Surrogate-model predictions

formula	space group	case	method	remark	(2+/3+) defect level above the top of the valence band [eV]
4H-carborundum	P63mc	vacancy-antimony pair (V_C–Sb_Si)	ML-HSE06	shallow levels aren't counted	0.75